Machine-learning estimates, not calculations

We ran ML-estimated r2SCAN+rVV10 on ZrSe₂(0001) with a Pd₂B(101) overlayer (remark: this method failed a lab check: work of separation) and found that its work of separation is 0.77 J/m².
When SnSe₂(0001) with a Mo₃Ge(111) overlayer is calculated with ML-estimated r2SCAN+rVV10 (remark: this method failed a lab check: work of separation), the work of separation is 3.31 J/m².
We ran ML-estimated r2SCAN+rVV10 on Pm-3m CoGa(110) on Pnma CoB(110) and found that its work of separation is 3.92 J/m².
When Mg(0001) with a Pd₃Sn(111) overlayer is calculated with ML-estimated r2SCAN+rVV10, the work of separation is 2.32 J/m².
We ran ML-estimated r2SCAN+rVV10 on fcc Co(110) with a Bi₂Ru₂O₇(100) overlayer and found that its work of separation is 2.29 J/m².
When BiGaO₃(100) with a Zr(10-10) overlayer is calculated with ML-estimated r2SCAN+rVV10 (remark: this method failed a lab check: work of separation), the work of separation is 4.59 J/m².
We ran ML-estimated r2SCAN+rVV10 on Ti₆Ge₅(010) with a PtSi(101) overlayer and found that its work of separation is 3.16 J/m².
We ran ML-estimated r2SCAN+rVV10 on CdZnTe₂(001) [zincblende (100)] with an YPd₃(100) overlayer (remark: this method failed a lab check: work of separation) and found that its work of separation is 1.57 J/m².
We ran ML-estimated r2SCAN+rVV10 on Cs₂PtC₂(10-10) with a HfH₂(101) overlayer (remark: this method failed a lab check: work of separation) and found that its work of separation is 0.35 J/m².
When CoAl(110)/TaN(110) (rock salt type) is calculated with ML-estimated r2SCAN+rVV10 (remark: this method has passed no lab check, and failed one on pairs that react), the work of separation is 3.65 J/m².
When BeS(110) with a Li₂S(110) overlayer is calculated with ML-estimated r2SCAN+rVV10, the work of separation is 0.32 J/m².
We ran ML-estimated r2SCAN+rVV10 on MnF₂(110) with a Ti₃Al(10-10) overlayer (remark: this method failed a lab check: work of separation) and found that its work of separation is 2.41 J/m².
When Au(110) with a PdGe(111) overlayer is calculated with ML-estimated r2SCAN+rVV10, the work of separation is 2.3 J/m².
We ran ML-estimated r2SCAN+rVV10 on TaAs(101) with a ZrRu(110) overlayer and found that its work of separation is 3.41 J/m².
When Ni₂In₃(10-10) with a Mo(111) overlayer is calculated with ML-estimated r2SCAN+rVV10, the work of separation is 3.82 J/m².
We ran ML-estimated r2SCAN+rVV10 on LaS(100) with a PaIr₃(110) overlayer and found that its work of separation is 2.57 J/m².
We ran ML-estimated r2SCAN+rVV10 on Ba₂In₂O₅(100) with a TiB₂(10-12) overlayer (remark: this method failed a lab check: work of separation) and found that its work of separation is 4.99 J/m².
We ran ML-estimated r2SCAN+rVV10 on Ba₅Ta₄O₁₅(0001) with a PrB₆(111) overlayer (remark: this method failed a lab check: work of separation) and found that its work of separation is 0.83 J/m².
When Im-3m Cr(100) on Pa-3 CuS2(100) is calculated with ML-estimated r2SCAN+rVV10, the work of separation is 4.12 J/m².
When I-42d CuAlSe2(110) on P42/mnm NiF2(100) is calculated with ML-estimated r2SCAN+rVV10, the work of separation is 0.55 J/m².
When ZrB₂(10-11) with a NbRu(111) overlayer is calculated with ML-estimated r2SCAN+rVV10, the work of separation is 4.09 J/m².
We ran ML-estimated r2SCAN+rVV10 on I4/mcm Hf2Si(001) on I41/amd YSi2(001) and found that its work of separation is 3.98 J/m².
We ran ML-estimated r2SCAN+rVV10 on AgAlTe₂(110) with a NbIr(100) overlayer (remark: this method failed a lab check: work of separation) and found that its work of separation is 2.25 J/m².
When Hg₃S₂Cl₂(100) with a CrB₄(101) overlayer is calculated with ML-estimated r2SCAN+rVV10 (remark: this method failed a lab check: work of separation), the work of separation is 1.28 J/m².